At the ML-r²SCAN+rVV10 level, the monoclinic Nb6C5 (11-1)/trigonal CaSb2O6 (10-11) interface (remark: this method failed a lab check) shows a work of separation of 2.9 J/m².
At the ML-r²SCAN+rVV10 level, Pnma LaGaO3(100) on Fm-3m KF(100) (remark: this method failed a lab check) shows a work of separation of 0.6 J/m².
At the ML-r²SCAN+rVV10 level, the tetragonal Hf3Si2 (110)/tetragonal Zr5Te4 (110) interface, lattice match 3 (remark: this method failed a lab check) shows a work of separation of 2.2 J/m².
According to ML-r²SCAN+rVV10, P42/nmc HfO2(100) on Fm-3m KBr(100), fit 2 (remark: this method failed a lab check) has a work of separation of 0.5 J/m².
At the ML-r²SCAN+rVV10 level, the hexagonal Ti2AlC (0001)/trigonal SiO2 (10-10) interface (remark: this method failed a lab check) shows a work of separation of 4.1 J/m².
At the ML-r²SCAN+rVV10 level, the cubic BAs (100)/cubic YN (100) interface (remark: this method failed a lab check) shows a work of separation of 1.8 J/m².
According to ML-r²SCAN+rVV10, the MgCu2-type YPt2 (111)/trigonal SrMg2As2 (10-11) interface (remark: this method failed a lab check) has a work of separation of 1.6 J/m².
At the ML-r²SCAN+rVV10 level, the tetragonal Ni3P (100)/cubic Sc2O3 (100) interface (remark: this method failed a lab check) shows a work of separation of 1.6 J/m².
According to ML-r²SCAN+rVV10, the monoclinic Nb2Se (100)/tetragonal TiAl3 (112) interface (remark: this method failed a lab check) has a work of separation of 2.1 J/m².
At the ML-r²SCAN+rVV10 level, Fm-3m HfO2(111) on Pnma YScO3(001) (remark: this method failed a lab check) shows a work of separation of 2.6 J/m².
At the ML-r²SCAN+rVV10 level, C2/m Hf2Te(100) on P63/mmc K3Sb(0001), fit 3 (remark: this method failed a lab check) shows a work of separation of 0.5 J/m².
At the ML-r²SCAN+rVV10 level, R-3c GaF3(0001) on I4/mmm Mn2Au(110), fit 2 (remark: this method failed a lab check) shows a work of separation of 1.7 J/m².